compound & symmetry & functional & result \\
\hline
AuSb5 & No. 140 & ML-DFT-r2SCAN & stiffness matrix element C66 32.9 GPa \\
TaMn3Ni4 & No. 123 & ML-DFT-r2SCAN & lowest unscreened intraband plasma energy over electric-field directions 2.51 eV \\